Approximate values from a learned model for known or invented materials:

ML-r2SCAN run on bcc molybdenum, dilute Ge impurity finished: heat of solution from its element = -0.04 eV
ML-HSE06 run on Rb₂NaYI₆ in Fm3̄m, cubic finished: estimated band gap = 4.14 eV
ML-r2SCAN+rVV10 with HSE06 band edges run on AlF₃(101̄4) (R3̄c) deposited on CdTe(100) (F4̄3m) finished: valence offset (film less substrate) = -6.90 eV
ML-r2SCAN run on Hf₃Ti₃Zn₆W₃N₁₇ in Cm, monoclinic finished: mean electron mass = 1.75 electron masses
ML-r2SCAN with HSE06's shift run on ZrO₂-Al₂O₃ glass (molar ratio 76.5:23.5) (remark: a learned potential made the glass; this method failed a lab check) finished: estimated Tauc gap = 5.28 eV
ML-r2SCAN+rVV10 run on single-layer ZrS₃/NbC(100) interface finished: unrelaxed work of separation = 0.73 J/m²
ML-HSE06 run on Cs₃Li₂SiAs₃ in C2/m, monoclinic finished: energy of formation = -0.61 eV per atom
ML-r2SCAN+U run on Rb₂Co₂PdO₆ in C2/m, monoclinic finished: mean electron mass = 2.55 electron masses